Properties predicted by machine learning (not first-principles results).

Formula & Space group & Functional & Estimated band gap [eV] \\
\hline
Cs₂Zn₃S₄ & P2/c & ML-DFT (r2SCAN) & 3.2 \\